Calculated results with some random noise added

approximate HSE06 predicts that N on O's site in alpha-quartz SiO2 (P3221) has a (0/−1) level's depth below the conduction band minimum of 3.52 eV.

approximate HSE06 gives La on Zr's site next to Si on Zr's site in monoclinic ZrO2 (P21/c) a (0/−1) level's depth below the conduction band minimum of 3.91 eV.

approximate HSE06 gives a vacancy–N defect pair ($\mathrm{V_{Si}}$–$\mathrm{N_{C}}$) in zincblende SiC a (0/−1) level's depth below the conduction band minimum of 0.7 eV.

approximate HSE06 gives a vacancy–Al defect pair ($\mathrm{V_{Ga}}$–$\mathrm{Al_{Ga}}$) in InGaZnO$_{4}$ (P2/m, monoclinic) (compositionally ordered alloy) (remark: the host may rearrange around Al_Ga–v_Ga(0); Al_Ga–v_Ga can rearrange into a lower defect) a (0/−2) level's depth below the conduction band minimum of 1.17 eV.